Rough figures, taken from calculations and perturbed at random.

Going by approximate DFT (r2SCAN), the unrelaxed work of separation for crystalline ScTaN2/a-ZrO2 (remark: a learned potential made the glass) should be 2.44 J/m².
This section concerns a SrSnO3(001) (Pnma)/Ga2AsP(100) (P-4m2) [zincblende (110)] heterostructure, whose valence offset (film less substrate) in approximate r2SCAN+rVV10 with HSE06 band edges is about -3.49 eV.
Modelling the S–Mg complex (S_P–Mg_In) in zinc blende InP (F-43m) with approximate DFT (r2SCAN), one finds that the lowest energy found relative to the nearest pair (charge 0, 4.9 Å apart) is 0.67 eV.
System: Tl incorporated on Ge or Si sites at the boundary between the Si0.5Ge0.5 layer and the underlying Si(001) (0.84×10¹⁴ per cm²) (remark: the alloy is an ordered stand-in); functional: approximate DFT (r2SCAN); segregation energy (from the interior of Si): -0.17 eV.
With exchange and correlation described by approximate hybrid DFT (HSE06), the transition level below conduction band (+1/0) for O on the As site (O_As) in B3 AlAs is about 0.79 eV.
Result for diffusion of the Ag_Ru-V_Ru complex in hcp Ru, approximate DFT (r2SCAN) level, vacancy formation energy: 3.35 eV.
When migration of the Ar interstitial in rhombohedral LiTaO3 (neutral) is treated with approximate DFT (r2SCAN), the migration barrier (in all three dimensions) is about 2.40 eV.
Estimated migration barrier (within the (0 0 1) plane) for migration of the In interstitial in wurtzite BeO (+3 charge state) (remark: In r2SCAN a form with the displaced host atom further from the guest, or the host further rearranged, lies up to 0.2 eV below the lowest compact form) (approximate hybrid DFT (HSE06)): about 2.56 eV.
Note that the approximate DFT (r2SCAN) top of the highest hop in which the guest moves for diffusion of the Sc_Zr-V_Zr complex in monoclinic ZrO2 (-5 charge state) (remark: The guest and the vacancy have formal charges of one sign, so they may repel, and be kept together only by the definition) is about 2.64 eV.
Question: For Fm-3m SrS(100) on F-43m SiGe(110), what is the conduction offset (film less substrate) in approximate r2SCAN+rVV10 with HSE06 band edges? Answer: 0.14 eV.
Note that the approximate DFT (r2SCAN) segregation energy (from the interior of In0.5Ga0.5As) for Si in place of Al, Ga or In at the interface of In0.5Al0.5As on In0.5Ga0.5As(001) (1.44×10¹⁴ per cm²) is 0.1 eV.
